Machine-learning estimates, not calculations

| compound | symmetry | system | functional | result |
|---|---|---|---|---|
| α-Al$_2$O$_3$ | R$\bar{3}$c | iodine on the oxygen site adjacent to an interstitial fluorine atom | ML-predicted HSE | binding energy of the complex ((I$_{\mathrm{O}}$–F$_{\mathrm{i}}$)$^{••••}$ from I$_{\mathrm{O}}^{•••}$ + F$_{\mathrm{i}}^{•}$, positive if bound) 0.82 eV |
| monoclinic HfO$_2$ | - | nitrogen on the oxygen site adjacent to an interstitial cobalt atom | ML-estimated HSE | binding energy of the complex ((N$_{\mathrm{O}}$–Co$_{\mathrm{i}}$)$^{••••}$ from N$_{\mathrm{O}}^{••}$ + Co$_{\mathrm{i}}^{••}$, positive if bound) -0.21 eV |